ML estimates for real and hypothetical materials (not calculations).

## monoclinic Mg<sub>4</sub>Sc<sub>2</sub>Zn<sub>3</sub>Se<sub>10</sub> (Cm)
ML-r2SCAN results
r2SCAN high-frequency relative permittivity: 6.0

## tetragonal ZnGa<sub>2</sub>Se<sub>4</sub> (I-4), N<sub>Se</sub>
ML-HSE06 results
remark: further charges may be stable
ε(0/−1) − E<sub>v</sub>: 0.8 eV

## cubic Fr<sub>2</sub>TlGaF<sub>6</sub> (Fm-3m)
ML-HSE06 results
estimated band gap E<sub>g</sub>: 6.1 eV

## monoclinic ordered LiTlSe<sub>0.5</sub>S<sub>1.5</sub> (C2)
ML-r2SCAN+rVV10 results
CBM effective mass: 0.27 mₑ